Values estimated by a neural network for real and hypothetical materials (not first-principles results).

Within ML-r2SCAN+rVV10, Pnma Pd3B(010) on Fm-3m CaS(100) (remark: this method failed a lab check) is found to have a W_sep of 1.4 J/m2.

tetragonal WSi2(001) with a ζ-Fe2N-type V2C(111) overlayer, fit 4 was studied in ML-r2SCAN+rVV10 (remark: this method failed a lab check), where its W_sep equals 4.6 J/m2.

Within ML-r2SCAN+rVV10, P63/mmc Mg(0001) on R-3m LaCuO2(01-12), fit 2 (remark: this method failed a lab check) is found to have a W_sep of 0.8 J/m2.

Within ML-r2SCAN+rVV10, loellingite FeAs2(101) with a MgAgAs-type HoAuSn(110) overlayer (remark: this method failed a lab check) is found to have a W_sep of 2.3 J/m2.